A fitted model's guesses:

crystal	space group	system	theory	remark	result
potassium tantalum molybdenum oxide K₈TaMo₇O₂₄	P4/mmm	-	ML-DFT-r2SCAN	-	predicted band gap 0.00 eV
amorphous SiO2/HfO2 with an oxide layer of 50% Li and 50% Cs	-	-	ML-DFT-r2SCAN	a learned potential made the glass; this method failed a lab check; the HfO2 is largely crystalline	threshold shift -1.725 V
CuZn2AsO6	C2/c	N on O's site	ML-DFT-r2SCAN	further charges may be stable	transition level above valence band (+1/0) 0.58 eV
Li(100) (Im-3m) on a Si₂N₂O(100) (Cmc2₁) substrate	-	-	ML-r2SCAN+rVV10	this method failed a lab check	work of separation 3.33 J/m²
(10-12) Ti₂SiC MAX phase surface	-	-	ML-DFT-PBEsol	-	work function 3.41 eV
potassium calcium plutonium oxide KCa₂PuO₆	P-1	-	ML-r2SCAN+U	-	hole mass 6.3 m_e
Zr12Pb8N13O4	C2/m	-	ML-DFT-HSE06	-	predicted band gap 0.00 eV
cesium ruthenium oxide CsRuO₂	C2/m	-	ML-r2SCAN+rVV10	-	hole mass 3.5 m_e
a-Co₆₀P₃₁Zn₉	-	-	ML-DFT-r2SCAN	a learned potential made the glass; the modulus is about 15% above a fully relaxed glass's	Young's modulus 164 GPa
francium actinium bismuth sulfide Fr₄Ac₃BiS₈	R-3m	-	ML-r2SCAN+rVV10	-	hole mass 1.67 m_e
amorphous SiO₂/HfO₂ with a mixed-oxide dipole layer (50% Lu, 50% Nd)	-	-	ML-DFT-r2SCAN	a learned potential made the glass; this method failed a lab check; the HfO2 is largely crystalline	threshold shift -0.416 V
HgCdSSe	R3m	-	ML-r2SCANh	-	energy of formation -0.54 eV/atom
Sc₄V₆GeRhC₈	P-62m	-	ML-DFT-PBEsol	-	phonon-limited resistivity at 300 K 76 μΩ cm
Ba3Pt4Ga4	I-43m	-	ML-DFT-r2SCAN	-	plasma frequency 2.69 eV
BeSe(110) (F-43m)/Sr₃P₂O₈(01-12) (R-3m) interface	-	-	ML-r2SCAN+rVV10 with HSE06 band edges	-	valence offset (film less substrate) 2.89 eV
intermetallic Mg₄RhGa	C2/c	-	ML-DFT-r2SCAN	-	plasma frequency 3.99 eV